| crystal | space group | method | formation energy [eV per atom] |
|---|---|---|---|
| ThTl2Zn4Sb2Te4 | P-1 | ML-r2SCAN+rVV10 | -0.50 |